Formula	Symmetry	Functional	Formation energy [eV per atom]
Y6BiP3Se2	C2/m	ML-r²SCAN	-1.83
NaZrGa2	R-3m	ML-r²SCAN	-0.34
C8H18Br4S2O4Ga	P21/c	ML-r2SCAN+rVV10	-0.43
NiCr2C2	P-3m1	ML-PBEsol	0.02